Machine-learning estimates (not first-principles results).

When Mn on Ta's site in La3TaO7 [Cmcm] is calculated with an ML model of the study of a defect (r2SCAN, against HSE06's band edges) (remark: further charges may be stable), the defect formation energy at mid-gap under the most favorable growth conditions is -0.45 eV.
When tetragonal gallium indium antimonide Ga2InSb3 [I-4m2] is calculated with ML-r2SCAN and r2SCAN+rVV10, the high-frequency dielectric constant is 15.6.